Estimated by a model fitted to DFT

cubic PbS (110)/tetragonal CuInSe$_2$ (101) interface by ML-r2SCAN+rVV10 → work of separation (WoS) 0.5 J m-2
I41/a CaWO4(001) on R-3 MgTiO3(01-12) by ML-r2SCAN+rVV10 → work of separation (WoS) 1.6 J m-2
NaCl-type NdN (100)/tetragonal Ba$_2$SnO$_4$ (001) interface by ML-r2SCAN+rVV10 → work of separation (WoS) 0.8 J m-2
Pm-3m LuPd(100) on Fm-3m TaC(100) by ML-r2SCAN+rVV10 → work of separation (WoS) 2.6 J m-2
Fm-3m Ni(111) on Pm-3m FeRh(100) by ML-r2SCAN+rVV10 → work of separation (WoS) 4.9 J m-2
P-3m1 Mg3Sb2(10-11) on P63/mmc BN(0001) by ML-r2SCAN+rVV10 → work of separation (WoS) 0.3 J m-2
hexagonal Hf (10$\bar{1}$1)/hexagonal Ta$_2$AlC (0001) interface by ML-r2SCAN+rVV10 → work of separation (WoS) 4.6 J m-2
rhombohedral NaLuS$_2$ (0001)/rhombohedral Ca$_2$PI (10$\bar{1}$4) interface by ML-r2SCAN+rVV10 → work of separation (WoS) 0.5 J m-2